A fitted model's guesses for real and hypothetical materials (not calculations)

formula	space group	functional	refractive index
Cu4S(SeS3)3	P-1	ML-HSE06 hybrid DFT	2.70
La3AgSiO7	P63	ML-r2SCAN meta-GGA	2.06
Sn3O4	P42/mbc	ML-HSE06 hybrid DFT	2.22
LiYSe2	R-3m	ML-HSE06 hybrid DFT	2.40
Ra3(BO3)2	R-3c	ML-r2SCAN meta-GGA	1.77
LaScS3	R3c	ML-r²SCAN, of the electrons alone, at long wavelengths	2.69
Na3Mn2CuSi2Se6S2	P21	ML-HSE06 hybrid DFT	2.21
SrAlGaP2	Cmc21	ML-HSE06 hybrid DFT	3.05
Li3SmS3	R32	ML-r²SCAN, of the electrons alone, at long wavelengths	2.16
Mn2GeO6	Pmma	ML-HSE06 hybrid DFT	2.53
SAl2Si	I-42d	ML-r2SCAN meta-GGA	3.01
CaFeF4	I4/mcm	ML-HSE06 hybrid DFT	1.506
Ca2ZnO3	C2/c	ML-HSE06 hybrid DFT	1.87
La2(CN2)3	C2/m	ML-HSE06 hybrid DFT	1.98
Fr6MgAl3Ga3Se13	C2	ML-r²SCAN and r²SCAN+rVV10	2.11
Be2ZrSnSi2O10	Pna21	ML-HSE06, of the electrons alone, at long wavelengths	1.77
YZnSbO	P4/nmm	ML-HSE06 hybrid DFT	3.15
KCeTe	Pbca	ML-HSE06 hybrid DFT	2.58
Sr5LaAlF17	P-1	ML-HSE06 hybrid DFT	1.561
GaAsO3	R-3	ML-r²SCAN and r²SCAN+rVV10	1.90
AgC2O3N2H3	P21/m	ML-r2SCAN meta-GGA	1.86
ZnGa4S5	P-3m1	ML-HSE06+D3, of the electrons alone, at long wavelengths	2.38
ordered Ga0.5Al0.5Se0.5S0.5	Cmc21	ML-r2SCAN meta-GGA	2.45
NiMn(SeO3)2	R-3	ML-r²SCAN+U and HSE06	1.93